Surrogate-model predictions

At the estimated r2SCAN+rVV10 level, F-43m CdS(100) on Fm-3m SrO(100) shows an interfacial work of separation of 0.8 J m-2.
At the estimated r2SCAN+rVV10 level, the InAs(110) (F-43m)/Sb2Te3(0001) (R-3m) interface shows an interfacial work of separation of 0.2 J m-2.
At the estimated r2SCAN+rVV10 level, Pb(001) on a N-ended Ta2N(−12−11) substrate (remark: this method has passed no lab check, and failed one on pairs that react) shows an interfacial work of separation of 1.5 J m-2.
At the estimated r2SCAN+rVV10 level, the NbN(10-12) (P-6m2)/Li(111) (Im-3m) interface shows an interfacial work of separation of 2.8 J m-2.
According to estimated r2SCAN+rVV10, Ag(001) on a NiGe(011) substrate (remark: this method has passed no lab check, and failed one on pairs that react) has an interfacial work of separation of 2 J m-2.
According to estimated r2SCAN+rVV10, the KMgF3(100) (Pm-3m)/NaBiO3(0001) (R-3) interface has an interfacial work of separation of 0.5 J m-2.
According to estimated r2SCAN+rVV10, the MgI2(01-11) (P-3m1)/Li2S(110) (Fm-3m) interface has an interfacial work of separation of 0.5 J m-2.
At the estimated r2SCAN+rVV10 level, Fe(110) on a B-ended ReB2(0001) substrate (remark: this method has passed no lab check, and failed one on pairs that react) shows an interfacial work of separation of 4.8 J m-2.
According to estimated r2SCAN+rVV10, the NbN(100) (Fm-3m)/RbIO3(11-20) (R3m) interface (remark: this method failed a lab check: work of separation) has an interfacial work of separation of 1.2 J m-2.
According to estimated r2SCAN+rVV10, the Nb2C(201) (Pnma)/W(110) (Im-3m) interface has an interfacial work of separation of 4.6 J m-2.
According to estimated r2SCAN+rVV10, C2/c Ta6S(10-1) on Im-3m Na(111) has an interfacial work of separation of 1.2 J m-2.
According to estimated r2SCAN+rVV10, the NiGe(001) (Pnma)/ZnPtF6(01-12) (R-3) interface (remark: this method failed a lab check: work of separation) has an interfacial work of separation of 0.9 J m-2.
According to estimated r2SCAN+rVV10, the HfSi2(021) (Cmcm)/LiRhO2(10-14) (R-3m) interface (remark: this method failed a lab check: work of separation) has an interfacial work of separation of 2.3 J m-2.
At the estimated r2SCAN+rVV10 level, the Cu3PSe4(010) (Pmn2_1)/PtS(112) (P4_2/mmc) interface shows an interfacial work of separation of 0.9 J m-2.
At the estimated r2SCAN+rVV10 level, the Li(100) (Im-3m)/TaNi3(010) (Pmmn) interface shows an interfacial work of separation of 2.7 J m-2.
According to estimated r2SCAN+rVV10, Fm-3m TbAs(100) on I4/mmm K2MgH4(001) (remark: this method failed a lab check: work of separation) has an interfacial work of separation of 0.6 J m-2.
According to estimated r2SCAN+rVV10, the FeNi3(110) (Pm-3m)/MnS(100) (Fm-3m) interface (remark: this method failed a lab check: work of separation) has an interfacial work of separation of 2 J m-2.
According to estimated r2SCAN+rVV10, the TiAl3(001) (I4/mmm)/Al2O3(100) (C2/m) interface (remark: this method failed a lab check: work of separation) has an interfacial work of separation of 0.6 J m-2.
According to estimated r2SCAN+rVV10, the Co(111) (Fm-3m)/AgI(110) (F-43m) interface (remark: this method failed a lab check: work of separation) has an interfacial work of separation of 1.2 J m-2.
At the estimated r2SCAN+rVV10 level, the SrSn2As2(0001) (R-3m)/NbN(100) (Fm-3m) interface shows an interfacial work of separation of 0.8 J m-2.
At the estimated r2SCAN+rVV10 level, the Nb4N5(100) (I4/m)/WTe2(001) (Pmn2_1) interface shows an interfacial work of separation of 0.9 J m-2.
At the estimated r2SCAN+rVV10 level, Zn(0001) on Si3N4(10−10) (β-silicon nitride structure) (remark: this method failed its lab check) shows an interfacial work of separation of 1 J m-2.
According to estimated r2SCAN+rVV10, the ZrW2(100) (Fd-3m)/HfB2(11-20) (P6/mmm) interface has an interfacial work of separation of 5.6 J m-2.
At the estimated r2SCAN+rVV10 level, K(110) on a SnO2(101) substrate (remark: this method failed a lab check: a work of adhesion's change between two substrates) shows an interfacial work of separation of 1.8 J m-2.
At the estimated r2SCAN+rVV10 level, Cmc21 Rb2Se3(010) on P42/mmc PtS(101) shows an interfacial work of separation of 0.6 J m-2.
At the estimated r2SCAN+rVV10 level, the AgAlS2(101) (I-42d)/BaTiO3(010) (Amm2) interface shows an interfacial work of separation of 1 J m-2.
At the estimated r2SCAN+rVV10 level, P63/mmc Ti3AlC2(0001) on Pm-3m NbRh3(100) shows an interfacial work of separation of 5.6 J m-2.
According to estimated r2SCAN+rVV10, the Ca3GeO(121) (Imma)/SnO2(100) (P4_2/mnm) interface has an interfacial work of separation of 1.9 J m-2.
According to estimated r2SCAN+rVV10, the HfMo2(100) (Fd-3m)/Si(100) (Fd-3m) interface (remark: this method failed a lab check: work of separation) has an interfacial work of separation of 5.1 J m-2.
At the estimated r2SCAN+rVV10 level, the Ca3V2O8(11-2) (C2/m)/Ag2O3(010) (Fdd2) interface shows an interfacial work of separation of 1.6 J m-2.
According to estimated r2SCAN+rVV10, the TaB(010) (Cmcm)/AuBr(001) (P4_2/ncm) interface (remark: this method failed a lab check: work of separation) has an interfacial work of separation of 2 J m-2.
According to estimated r2SCAN+rVV10, the TiH2(112) (I4/mmm)/PbClF(001) (P4/nmm) interface (remark: this method failed a lab check: work of separation) has an interfacial work of separation of 0.6 J m-2.